Estimated by a model fitted to DFT

surrogate r2SCAN run on AlAs (F-43m), vacancy-assisted O on As sites (with V_As) carrying total charge +2, zinc-blende finished: activation energy for migration = 2.51 eV
ML-HSE06 run on bixbyite Y2O3, nearest-neighbor pair of interstitial O and an extra, interstitial Mn atom (remark: shallow levels aren't counted) finished: E(+4/+3) − E_VBM = 0.53 eV
estimated r2SCAN run on GaP (F-43m), N migration by the vacancy mechanism, zinc-blende, on P's site, paired with a vacancy of P, charge -1 finished: migration barrier = 2.63 eV
estimated HSE06 run on monoclinic HfO2, nearest-neighbor pair of Sc substituting for Hf and a Na atom occupying a Hf site finished: energy released by the reaction Na_Hf(+1) + Sc_Hf(-1) → Na_Hf–Sc_Hf(0) = 0.72 eV
ML-predicted HSE06 run on quartz (SiO2) (P3221), K substituting for Si next to a Cr atom at an interstitial site finished: energy released by the reaction K_Si(-3) + Cr_i(+1) → K_Si–Cr_i(-2) = 3.41 eV
ML-predicted HSE06 run on bixbyite In2O3, nitrogen interstitial beside carbon substituting for oxygen finished: binding energy for all-neutral constituents = 3.14 eV
ML-estimated HSE06 run on 4H-SiC, Li_Si substitution next to O substituting for C (remark: shallow levels aren't counted) finished: position of the 0/-1 level above the VBM = 1.06 eV
ML-estimated HSE06 run on CuAu-type InGaAs2, Te-on-As substitution next to Zn at a site normally held by Ga, an ordered alloy finished: binding energy (positive if they attract) (Te_As(+1) + Zn_Ga(-1) → Te_As–Zn_Ga(0)) = 0.44 eV
ML-estimated HSE06 run on hafnon, HfSiO4, La on the Hf sublattice and Ga substituting for Hf on neighbouring sites (remark: shallow levels aren't counted) finished: E(-1/-2) − E_VBM = 1.22 eV
ML-estimated HSE06 run on wurtzite GaN, interstitial Be next to interstitial Ga finished: Fermi-level-dependent binding energy at the conduction band's bottom = 0.7 eV
estimated HSE06 run on α-Al2O3, P_O-Li_i complex (remark: shallow levels aren't counted) finished: +1/0 thermodynamic level below the CBM = 4.93 eV
ML-predicted HSE06 run on wurtzite ZnO, vacancy of O next to interstitial Co (remark: shallow levels aren't counted) finished: ε(+4/+3) above the valence band maximum = 0.33 eV